Estimates for ideal, clean interfaces

RbLuS2 (10-14) on praseodymium oxytelluride (103) / estimated r²SCAN+rVV10 / work of separation 1 J/m²
titanium (10-11) on Ti3AlN (111) / estimated r²SCAN+rVV10 / work of separation 4.9 J/m²